| formula | symmetry | case | theory | remark | result |
|---|---|---|---|---|---|
| BaCu2GeSe4 | P3121 | La on Ba's site | ML-HSE06 | further charges may be stable | trap depth Ec − Et (+1/0) 0.0 eV |
| monoclinic CaZn3O4 | Cm, #8 | - | ML-r2SCAN | - | bandgap (r2SCAN, SOC not included) 1.8 eV |